cubic YbCr2Ga20 (Fd-3m, cubic), Ga hopping between interstitial positions, path: the easiest by ML-r2SCAN on a learned potential's paths -> migration barrier 0.3 eV